These calculated values have been blurred a little, so none is exact

Calculations on a vacancy of O next to interstitial H in θ-Al2O3 with approximate HSE06 (remark: the atom fills the vacancy) yield a charge-conserving binding energy for v_O(0) + H_i(+1) → v_O–H_i(+1) of 2.16 eV. Calculations on the H_i-N_i pair in wurtzite AlN with approximate HSE06 (remark: H_i–N_i(-4) may not be converged) yield a E_C − ε(-2/-4) of -0.14 eV. With approximate r2SCAN, we obtain for Pd migration by the interstitial mechanism in ZrO2 [P21/c] (monoclinic, charge +2) a hopping barrier for long-range diffusion (within the (1 0 0) plane) of 3.52 eV. With approximate HSE06, we obtain for S replacing a C atom in diamond a 0/-1 charge-state transition energy above the VBM of 4.97 eV.